- RbLaS2 (Fmm2): ML-HSE06 ε_∞ 4.27
- ordered Li₀.₅Na₀.₅Cu₃S₂ (P3̄m1, No. 164): ML-HSE06 predicted band gap 1.87 eV
- Mg5Zn2Te3Se4 (P21/c): ML-r2SCAN clamped-ion permittivity ε_∞ computed with the r2SCAN functional 5.21
- La5Si3 on InAlP2(001): ML-r2SCAN interfacial energy σ -1.40 J/m^2
- Mg3(AsO4)2 (Cmce), Mg migration by the interstitial mechanism, charge: 2, path: the easiest: ML-HSE06 on a learned potential's paths migration energy barrier 0.98 eV
- cubic PrB₆(111) deposited on c-BN(110): ML-r2SCAN+rVV10 (remark: this method failed a lab check) work of separation 0.90 J/m^2
- trigonal CuScS₂(112̄0) deposited on tetragonal PrOBr(001): ML-r2SCAN+rVV10 (remark: this method failed a lab check) work of separation 0.31 J/m^2
- Ba₃Mg₂P₃₄ (barium magnesium phosphide) (R3m, No. 160): ML-r2SCAN bulk elastic modulus 33.9 GPa
- GaGeTe (R3̄m, No. 166), N dopant on a Te site (N_Te), growth conditions most conducive to defect formation: ML-r2SCAN+rVV10 with HSE06 band edges (remark: further charges may be stable) midgap formation energy 1.71 eV
- NdMgCuSb₃ (neodymium magnesium copper antimonide) (Cm, No. 8), (010) surface plane: ML-r2SCAN work function φ 4.23 eV
- Ce7Ga (Fm-3m): ML-r2SCAN predicted band gap 0.00 eV
- Ca₂TaWO₆ (calcium tantalum tungsten oxide) (P2₁/m, No. 11): ML-r2SCAN+U predicted band gap 1.71 eV
- ScCu₄P₂ (scandium copper phosphide) (R3̄m, No. 166): ML-r2SCAN (remark: without LO-TO splitting) highest-frequency Γ mode without LO–TO splitting 335 cm^-1
- CaVSnGeS₄O₄ (Pbcn, No. 60): ML-r2SCAN (remark: without LO-TO splitting) highest-frequency Γ mode without LO–TO splitting 869 cm^-1
- a-SiO₂/a-HfO₂ heterostructure with a ternary oxide interlayer of 50 cation% Ta and 50 cation% Sn: ML-r2SCAN (remark: a learned potential made the glass; this method failed a lab check; the HfO2 is largely crystalline) ΔVt -0.164 V
- Ag₂Se (silver selenide) (Pn3̄m, No. 224): ML-r2SCAN+rVV10 bulk elastic modulus 44.9 GPa
- Mn₂₆Ge₃As (Pmm2, No. 25), neutral vacant Ge site (Va_Ge), Ge-rich conditions: ML-r2SCAN defect formation enthalpy ΔH_f 1.95 eV
- Fm-3m NaBr(100) on P42/nmc ZrO2(100), fit 4: ML-r2SCAN+rVV10 (remark: this method failed a lab check) work of separation 0.58 J/m^2
- monolayer BiOI on NiSi2(110): ML-r2SCAN+rVV10 unrelaxed interfacial cleavage energy 0.29 J/m^2
- Al4GeSe3 (P-3m1): ML-r2SCAN heat of formation -0.63 eV atom⁻¹
- Zn(0001)/diamond-type C(001) interface: ML-r2SCAN+rVV10 with HSE06 band edges n-type barrier height 4.34 eV
- Ag₃VTe₂S₂ (Cmm2, No. 35): ML-r2SCAN ε_∞ 6.92
- Sr9AlB6S19 (C2/m), N on S's site: ML-r2SCAN+rVV10 with HSE06 band edges (remark: further charges may be stable) transition level ε(0/-) measured from the VBM 0.69 eV
- SrCa₇Mn₆Ti₂O₂₃ (P1, No. 1): ML-r2SCAN+U predicted band gap 0.00 eV